Calculated results with some random noise added

tetragonal GeO2, F-on-O substitution with a single O vacancy as its nearest neighbour
functional: approximate HSE06
association energy for F_O(+1) + v_O(+2) → F_O–v_O(+3): -0.79 eV

InGaZnO4 in P2/m, Li-on-Zn substitution and Zn substituting for Ga side by side, an ordered alloy
functional: approximate HSE06
binding energy (positive if they attract) (Li_Zn(-1) + Zn_Ga(-1) → Li_Zn–Zn_Ga(-2)): -0.51 eV

Hf0.5Zr0.5O2 in hafnia's polar orthorhombic form, with Hf and Zr in alternate (001) planes, interstitial O paired with interstitial O
functional: approximate HSE06
remark: O_i–O_i(-4) may not be converged
pair binding energy for a Fermi level at mid-gap: 0.55 eV

alpha-Al2O3 in R-3c, Hf replacing an Al atom next to La at an Al site
functional: approximate HSE06
energy released by the reaction Hf_Al(0) + La_Al(0) → Hf_Al–La_Al(0): 0.47 eV

rhombohedral LaAlO3, nearest-neighbor pair of a N atom occupying an O site and a Ca_La substitution
functional: approximate HSE06
binding energy of the pair in charge state -2: -0.35 eV

wurtzite AlN in P63mc, S occupying one N site with the Y-on-Al substitution as its nearest neighbour
functional: approximate HSE06
binding energy of the 0 complex: 0.29 eV

silicon, substitutional As on the Si sublattice paired with Zn substituting for Si
functional: approximate HSE06
fixed-charge binding energy (q = +1): 1.04 eV

β-Ga2O3, N on O's site next to Sn on Ga's site
functional: approximate HSE06
energy released by the reaction N_O(-1) + Sn_Ga(+1) → N_O–Sn_Ga(0): 0.66 eV

cubic Sc2O3, nearest-neighbor pair of silicon replacing a scandium atom and magnesium at a scandium site
functional: approximate HSE06
binding energy of the complex formed via Mg_Sc(-1) + Si_Sc(+1) → Mg_Sc–Si_Sc(0): 0.32 eV

B4 ZnO, nearest-neighbour configuration of substitutional N on the O site and the F_O substitutional defect
functional: approximate HSE06
remark: F_O–N_O(+5) has rearranged away from the named sites; F_O–N_O(+5) may not be converged; the host may rearrange around N_O(+3)
binding energy (positive if they attract) (Fermi level at the valence band's top): -1.19 eV

zinc-blende GaAs in F-43m, nearest-neighbor pair of a vacant As site and substitutional Cu on the Ga sublattice
functional: approximate HSE06
remark: v_As can rearrange into a lower defect
energy released by the reaction Cu_Ga(0) + v_As(+1) → Cu_Ga–v_As(+1): 1.53 eV

β-Si3N4, nearest-neighbour configuration of Ge occupying one Si site and one C atom in place of a host Si atom
functional: approximate HSE06
defect-pair binding energy for C_Si(0) + Ge_Si(0) → C_Si–Ge_Si(0): 0.14 eV

wurtzite GaN, F_N-F_N complex
functional: approximate HSE06
binding energy (positive if they attract) (Fermi level at the valence band's top): -1.56 eV

Si2N2O in Cmc21, V_O vacancy next to a H_i interstitial
functional: approximate HSE06
remark: the atom fills the vacancy
binding energy for v_O(0) + H_i(+1) → v_O–H_i(+1): 0.49 eV

CuAu-I ordered InGaAs2 in P-4m2, Be in place of one Ga atom paired with a V_As vacancy, an ordered alloy
functional: approximate HSE06
binding energy (positive if they attract) (between neutral defects): 1.26 eV

2H-MoS2 in P63/mmc, nearest-neighbor pair of a V_Mo vacancy and P at a S site
functional: approximate HSE06
remark: P_S–v_Mo(0) can rearrange into a lower defect; P_S–v_Mo can rearrange into a lower defect
neutral complex dissociation energy: 1.7 eV

m-ZrO2, nearest-neighbour configuration of a single Ca atom replacing Zr and the Sr_Zr substitutional defect
functional: approximate HSE06
binding energy (positive if they attract) (Fermi level at mid-gap): -0.64 eV

α-quartz SiO2, gallium replacing a silicon atom next to a Ga_Si substitution
functional: approximate HSE06
complex binding energy, Ga_Si(0) + Ga_Si(0) → Ga_Si–Ga_Si(0): 0.91 eV

bulk hexagonal BN, Mg_B-V_B complex
functional: approximate HSE06
remark: Mg_B–v_B(+1) can rearrange into a lower defect; Mg_B–v_B can rearrange into a lower defect; v_B can rearrange into a lower defect
binding energy (positive if they attract) (Mg_B(+1) + v_B(0) → Mg_B–v_B(+1)): 3.24 eV

diamond-cubic Ge in Fd-3m, nearest-neighbor pair of an O atom at an interstitial site and a N atom occupying a Ge site
functional: approximate HSE06
Fermi-level-dependent binding energy at mid-gap: 0.79 eV

4H-SiC, complex of carbon on the silicon site and a hydrogen atom at an interstitial site
functional: approximate HSE06
energy lowering upon pairing, C_Si(0) + H_i(-1) → C_Si–H_i(-1): 1.43 eV

antiferrodistortive SrTiO3, Al_Ti-Mg_Ti pair
functional: approximate HSE06
remark: sensitive to the host's soft mode; the perfect host can distort, which the reference lacks; the host may rearrange around Al_Ti–Mg_Ti(0); the host may rearrange around Mg_Ti(0)
defect-pair binding energy for Al_Ti(0) + Mg_Ti(0) → Al_Ti–Mg_Ti(0): 0.01 eV

zinc-blende AlAs, nearest-neighbour pair of substitutional Te on the As site and a vacancy on the As sublattice
functional: approximate HSE06
remark: Te_As–v_As can rearrange into a lower defect
fixed-charge binding energy for Te_As(+1) + v_As(-1) → Te_As–v_As(0): 0.83 eV

HfO2 in Pca21, C substituting for O beside a C atom occupying an O site
functional: approximate HSE06
remark: the host may rearrange around C_O–C_O(+6); C_O–C_O(+6) may not be converged; a level of C_O–C_O may be missing
fixed-charge binding energy (q = +6): 1.53 eV